A fitted model's guesses for known or invented materials (not simulated directly):

compound  symmetry  functional  mean imaginary dielectric constant ε₂ due to interband transitions at wavelengths of 800 to 2500 nm
ThPd2BiGe  P-3m1  ML-DFT-r2SCAN  29.3
LaAuCuZn2  P4/mmm  ML-DFT-r2SCAN  38.9